Crystal; Space group; Functional; Electronic contribution to the dielectric constant
Sr₂AsVO₇; No. 2; ML-HSE06; 3.07